# Estimates from a network trained on simulations for real and hypothetical materials (not calculations)

Task: estimate the ML-r²SCAN result for rhombohedral Y8ZnAs3Se4 (R-3m, #166).
Answer: absorptive part ε_2 of the interband dielectric function averaged from 800 to 2500 nm 18.2

Q: What does ML-r²SCAN give for monoclinic Dy5S7 (C2/m, #12)?
A: The absorptive part ε_2 of the interband dielectric function averaged from 800 to 2500 nm is 4.5.

Q: What does ML-r²SCAN give for Sc4MgIr2Mn (R-3m)?
A: The absorptive part ε_2 of the interband dielectric function averaged from 800 to 2500 nm is 32.8.

Q: What does ML-r²SCAN give for MgPt2Al2 (Pmmn)?
A: The absorptive part ε_2 of the interband dielectric function averaged from 800 to 2500 nm is 34.7.

Task: estimate the ML-r²SCAN result for tetragonal MgZn7Bi2Te (P4/mmm, #123).
Answer: absorptive part ε_2 of the interband dielectric function averaged from 800 to 2500 nm 49.0

Q: What does ML-r²SCAN give for rhombohedral SrAl2Si8Ni3Mo10 (R-3m, #166)?
A: The absorptive part ε_2 of the interband dielectric function averaged from 800 to 2500 nm is 35.6.

Task: estimate the ML-r²SCAN result for Ca2Ru2Al (Immm).
Answer: absorptive part ε_2 of the interband dielectric function averaged from 800 to 2500 nm 18.7

Task: estimate the ML-r²SCAN result for orthorhombic Al24Ag3GeSb2Pt3 (Cmcm, #63).
Answer: absorptive part ε_2 of the interband dielectric function averaged from 800 to 2500 nm 54.7

Task: estimate the ML-r²SCAN result for Sc3Ni2InAl3 (P-62m).
Answer: absorptive part ε_2 of the interband dielectric function averaged from 800 to 2500 nm 31.8

Q: What does ML-r²SCAN give for tetragonal LaYbB12 (P4/mmm, #123)?
A: The absorptive part ε_2 of the interband dielectric function averaged from 800 to 2500 nm is 12.4.

Task: estimate the ML-r2SCAN+rVV10 result for rhombohedral Bi3P (R3m, #160).
Answer: absorptive part ε_2 of the interband dielectric function averaged from 800 to 2500 nm 57.7

Q: What does ML-r²SCAN give for tetragonal Mn2ZnAl (P4/mmm, #123)?
A: The absorptive part ε_2 of the interband dielectric function averaged from 800 to 2500 nm is 31.3.

Task: estimate the ML-r²SCAN result for tetragonal CuAu3Ba12 (P4/mmm, #123).
Answer: absorptive part ε_2 of the interband dielectric function averaged from 800 to 2500 nm 25.7

Q: What does ML-r²SCAN give for rhombohedral CuInSn2 (R3m, #160)?
A: The absorptive part ε_2 of the interband dielectric function averaged from 800 to 2500 nm is 56.9.

Task: estimate the ML-r²SCAN result for monoclinic La33Y3Ta2Al (Cm, #8).
Answer: absorptive part ε_2 of the interband dielectric function averaged from 800 to 2500 nm 62.9

Task: estimate the ML-r²SCAN result for monoclinic Sc9Si4Te4P3 (Pm, #6).
Answer: absorptive part ε_2 of the interband dielectric function averaged from 800 to 2500 nm 12.7

Task: estimate the ML-r²SCAN result for rhombohedral CaInCu8Si2 (R3m, #160).
Answer: absorptive part ε_2 of the interband dielectric function averaged from 800 to 2500 nm 45.6

Q: What does ML-r²SCAN give for trigonal LaEuTaZn2Au5 (P-3m1, #164)?
A: The absorptive part ε_2 of the interband dielectric function averaged from 800 to 2500 nm is 40.1.

Task: estimate the ML-r²SCAN result for rhombohedral Ba2Ni2Si (R-3m, #166).
Answer: absorptive part ε_2 of the interband dielectric function averaged from 800 to 2500 nm 18.4

Task: estimate the ML-r²SCAN result for orthorhombic PdPtAuIn (Pmmm, #47).
Answer: absorptive part ε_2 of the interband dielectric function averaged from 800 to 2500 nm 43.2

Task: estimate the ML-r²SCAN result for Sc13Sn2 (P-1).
Answer: absorptive part ε_2 of the interband dielectric function averaged from 800 to 2500 nm 34.9

Q: What does ML-r²SCAN give for hexagonal La2Ni3Ga (P6_3/mmc, #194)?
A: The absorptive part ε_2 of the interband dielectric function averaged from 800 to 2500 nm is 43.2.

Q: What does ML-r²SCAN give for tetragonal InMg4Zn2 (P4_2/mnm, #136)?
A: The absorptive part ε_2 of the interband dielectric function averaged from 800 to 2500 nm is 84.0.

Q: What does ML-r²SCAN give for tetragonal Hf3Zn2Cu (P4/mmm, #123)?
A: The absorptive part ε_2 of the interband dielectric function averaged from 800 to 2500 nm is 30.3.

Task: estimate the ML-r²SCAN result for rhombohedral Sc4RuAu2 (R-3m, #166).
Answer: absorptive part ε_2 of the interband dielectric function averaged from 800 to 2500 nm 32.0

Task: estimate the ML-r²SCAN result for monoclinic Ti3Re2Si4 (C2/m, #12).
Answer: absorptive part ε_2 of the interband dielectric function averaged from 800 to 2500 nm 37.5

Task: estimate the ML-r²SCAN result for Pd3Al4In (Immm).
Answer: absorptive part ε_2 of the interband dielectric function averaged from 800 to 2500 nm 30.7

Q: What does ML-r²SCAN give for trigonal K2H (P-3m1, #164)?
A: The absorptive part ε_2 of the interband dielectric function averaged from 800 to 2500 nm is 1.3.

Task: estimate the ML-r²SCAN result for YCu10Pt8Rh2 (P21/m).
Answer: absorptive part ε_2 of the interband dielectric function averaged from 800 to 2500 nm 55.9

Q: What does ML-r²SCAN give for Ni5SnP (P4/mmm)?
A: The absorptive part ε_2 of the interband dielectric function averaged from 800 to 2500 nm is 39.4.

Task: estimate the ML-r²SCAN result for Bi3Au7Ag2 (R-3m).
Answer: absorptive part ε_2 of the interband dielectric function averaged from 800 to 2500 nm 54.4

Task: estimate the ML-r²SCAN result for Ti2CoIr2AuAl2 (P-4m2).
Answer: absorptive part ε_2 of the interband dielectric function averaged from 800 to 2500 nm 25.6